Predictions of a model fitted to DFT for possibly hypothetical materials.

ML-r2SCAN and r2SCAN+rVV10 run on Tl2GeS3 in #2 finished: static relative permittivity = 20.2
ML-DFT-r2SCAN run on Ba2InPaS6 (barium indium protactinium sulfide) in #14 finished: static relative permittivity = 20.3
ML-DFT-r2SCAN run on YNbO4 (yttrium niobium oxide) in #15 finished: static relative permittivity = 20.0
ML-DFT-r2SCAN run on MgBe2(PO4)2 in #14 finished: static relative permittivity = 5.56
ML-DFT-r2SCAN run on MgNiMnO4 in Cmmm finished: static relative permittivity = 11.0
ML-r2SCAN+U+rVV10, with HSE06's ε∞ run on Gd2Ni2O5 (gadolinium nickel oxide) in #63 finished: static relative permittivity = 18.4
ML-r2SCAN and HSE06 run on GdLuO3 (gadolinium lutetium oxide) in #8 finished: static relative permittivity = 14.9
ML-r2SCAN and r2SCAN+rVV10 run on Cs5Se2Br in #140 finished: static relative permittivity = 8.1